Approximate values: calculated results with some random noise added.

The table lists the approximate r²SCAN lowest calculated energy vs. the NN pair (charge -4, separation 4.37 Å) for a complex of Be at the Al position and an Al-site vacancy in wurtzite aluminum nitride (P63mc) (remark: Be_Al–v_Al(-4) may not be converged; Be_Al–v_Al can rearrange into a lower defect) as -0.37 eV.
Going by approximate r²SCAN+rVV10, the W_sep for Cmcm CaTi2O4(001) on Pm-3n W(110) should be 3.23 J/m^2.
Note on a complex of Nb at the Ti position and interstitial H in tetragonal STO (I4/mcm) (remark: sensitive to the host's soft mode; the perfect host can distort, which the reference lacks): binding energy of the complex (positive if bound) for Fermi level at the conduction band minimum with approximate HSE is about -0.1 eV.
For a complex of N at the O position and S at the O position in beta-gallium(III) oxide, approximate HSE gives the binding energy of the complex (positive if bound) for neutral defects as 0.1 eV.
For gallium substituted for silicon at site 1 (next to 3 Ge and 1 Si) in atomic plane 1 of wide sample 10 of an amorphous Ti0.50(Si,Ge)0.50 contact on Si0.5Ge0.5, the impurity segregation energy from the bulk expected from approximate HSE06 + spin-orbit coupling is -0.48 eV.
Note that the approximate HSE metastable (1+/0) donor level above the valence band for P on Si's site next to interstitial H in HfSiO4 (I41/amd) is 3.05 eV.
Within approximate PBE0, the (1+/0) donor level above the valence band for Y on Hf's site next to interstitial H in HfZrO4 (Pc, an ordered alloy) comes to about 0.38 eV.
The value we adopt for the approximate r²SCAN lowest calculated energy vs. the NN pair (charge -3, separation 4.17 Å) of a complex of C at the O position and Sc at the Hf position in HZO (Pc, compositionally ordered alloy) is about -0.36 eV.
Evaluating the conduction band discontinuity ΔEc (positive if higher in Gd3BiO3) for the monoclinic Gd3BiO3(001)/trigonal SrMg2As2(0001) interface (remark: 4f levels left out) with approximate r²SCAN+rVV10 with HSE06 band edges gives about 0.20 eV.
At the approximate r²SCAN with HSE06 band edges level, the barrier height ΦBp for a-Al2O3 covered by crystalline Nb, with 2 O/nm² at the interface (remark: a learned potential made the glass; doubtful) is 4.24 eV.
When a complex of Ge at the Si position and Sn at the Si position in alpha-quartz silicon dioxide is treated with approximate HSE, the binding energy of the complex (positive if bound) for neutral defects is about 0.26 eV.
For Tc dissolved in Ta at 600 K, the approximate r²SCAN lowest site segregation energy ΔE_seg is about -0.1 eV.
As for tetragonal AgGaS2(101) grown on cubic TiPtGe(100), the W_sep with approximate r²SCAN+rVV10 comes out at about 1.9 J/m^2.
For a tetragonal NbPd3(112) contact on ferroelectric orthorhombic HfO2(210) (remark: this method failed a lab check: a barrier's change between two metals on one substrate), the approximate r²SCAN+rVV10 with HSE06 band edges barrier height ΦBp is about 3.98 eV.
